# Values estimated by a neural network for materials that may not exist (not first-principles results)

ML-r²SCAN run on Al15Si8SbSe8 (space group #63) finished: me* = 0.51 m_0
ML-r²SCAN run on largely disordered BeTa on amorphous SiO2 (remark: a learned potential made the glass; this method failed a lab check) finished: metal gate effective work function = 3.84 eV
ML-r²SCAN run on Ca5Ga5Sb (space group P-6m2), (11-20) surface finished: surface energy γ = 0.80 J m⁻²
ML-RPBE run on Pd3PrSi2(100) (space group #12) finished: energy of sulfur adsorption with the revised Perdew–Burke–Ernzerhof (RPBE) functional = -1.91 eV
ML-r2SCAN+D3 run on amorphous Sb31Si13Se56 (remark: a learned potential made the glass) finished: energy of formation per atom = -0.23 eV per atom
ML-r2SCAN+rVV10 with HSE06 band edges run on film of thallium(0001) on matlockite-structured bismuth oxychloride (001) finished: electron Schottky barrier = -0.22 eV
ML-r2SCAN with HSE06 band edges run on V2Te2O9 (space group P21/c), interstitial H (remark: further charges may be stable) finished: (+/0) level relative to the valence band maximum = 2.05 eV
ML-PBEsol run on TiCaCo4Zn2 (space group P4/mmm), (112) surface finished: electron work function = 3.84 eV
ML-r²SCAN run on Ca2Ta2O7 (calcium pyrotantalate) (space group #36), (010)-oriented surface, from the bulk band edges finished: ionization potential (IP) = 7.00 eV
ML-r²SCAN run on ScZn2KO4 (space group #166) (remark: without LO-TO splitting) finished: top zone-centre optical mode = 626 1/cm
ML-r2SCAN+rVV10 run on C16H17BrN2Pt4 (space group P-1) finished: mh = 6.0 m_0
ML-r²SCAN run on Hg3Zn2As8 (space group #57), Zn–Hg antisite pair, charge: 0 finished: formation energy of a pair of neighbouring anti-site defects = 0.18 eV
ML-r2SCAN+rVV10 with HSE06 band edges run on zirconium silicon telluride contact to monolayer WSi2N4 (remark: this method failed a lab check) finished: electron Schottky barrier = 1.90 eV
ML-r2SCAN+rVV10 with HSE06 band edges run on zirconium nitride (100) contact to monolayer h-BN (remark: this method failed a lab check) finished: electron Schottky barrier = 0.72 eV
ML-r²SCAN run on Lu2Si2O7 (space group P21/c) (remark: without LO-TO splitting) finished: top zone-centre optical mode = 1122 1/cm
ML-r2SCAN+rVV10 run on Bi7La16Se (space group #139) finished: mean linear CTE at 300 K = 11.4 ppm/K
ML-r²SCAN run on Nd5Ge3C (space group #2) finished: formation energy per atom = -0.75 eV per atom
ML-r2SCAN+rVV10 run on C8H24Ge4LaN2S10 (space group I-4) finished: K0 = 18.1 GPa
ML-r²SCAN run on OsW (space group #113) finished: formation energy per atom = 0.05 eV per atom
ML-HSE06 run on Zn3Sb2As4 (space group P21/c), (010) surface, from the bulk band edges finished: ionization potential (IP) = 4.89 eV
ML-r2SCAN with HSE06's shift run on melt-quenched amorphous SiO2-MgO-Y2O3-B2O3 (33.5 mol% MgO, 3.1 mol% Y2O3 and 1.6 mol% B2O3, balance SiO2) (remark: a learned potential made the glass; this method failed a lab check) finished: predicted optical band gap (Tauc) = 6.37 eV
ML-r²SCAN run on Ir3Ba–a-HfSiO4 interface (remark: a learned potential made the glass) finished: unrelaxed work of adhesion = 1.39 J m⁻²
ML-r2SCAN with HSE06's shift run on melt-quenched amorphous In2O3-MgO-HfO2 (26.6 mol% MgO and 17.2 mol% HfO2, balance In2O3) (remark: a learned potential made the glass; this method failed a lab check) finished: predicted optical band gap (Tauc) = 2.58 eV
ML-r2SCAN+rVV10 run on film of calcium(111) on fluorite-structured thorium dioxide (110) (remark: this method failed a lab check) finished: work of separation = 1.19 J m⁻²
ML-HSE06 + spin-orbit coupling run on InGaAs (In content 75%)/Al0.5Ga0.5As0.25Sb0.75 on In0.0625Ga0.9375Sb(001) (remark: this method failed a lab check) finished: VBO (In0.75Ga0.25As relative to Al0.5Ga0.5As0.25Sb0.75) = -0.21 eV
ML-r2SCAN+rVV10 run on Sc4Te3AsSe4 (space group #62), As–Se antisite pair, charge: 0 finished: formation energy of a pair of neighbouring anti-site defects = 0.96 eV
ML-r²SCAN run on Ti3InS6 (space group #162) finished: Drude plasma frequency = 2.26 eV
ML-r²SCAN run on AlMgCuTe3(10-2) (space group #14) finished: ionization potential (IP) = 5.09 eV
ML-r²SCAN run on IrY2O5 (space group #4) finished: predicted band gap = 0.21 eV
ML-r²SCAN run on K2Ag3Te3 (space group P-62m) finished: K0 = 26.9 GPa
ML-r2SCAN with HSE06 band edges run on ZrHf7O16 (space group #1), Ta_Zr (remark: further charges may be stable) finished: acceptor ionization energy (0/−) = 4.86 eV
ML-PBEsol run on BeLa2CaN3(103) (space group #123) finished: electron work function = 2.21 eV